Machine-learning estimates, not calculations

compound	space group	case	method	remark	result
4H-SiC	-	fluorine dopant on a silicon site paired with a carbon antisite on the silicon site	ML-estimated HSE06	shallow levels aren't counted	transition level above valence band (+1/0) 1.79 eV
GeO2	#136	interstitial yttrium diffusion, rutile, charge state +3	ML-estimated r²SCAN	-	migration barrier 1.24 eV
bixbyite In2O3	#206	copper interstitial paired with a germanium dopant on an indium site	surrogate HSE06	shallow levels aren't counted	transition level above valence band (+3/+2) 1.11 eV
rock-salt MgO	-	oxygen antisite on the magnesium site paired with a germanium dopant on a magnesium site	ML-HSE06	-	binding energy (positive if they attract) (Ge_Mg(+2) + O_Mg(0) → Ge_Mg–O_Mg(+2)) 1.03 eV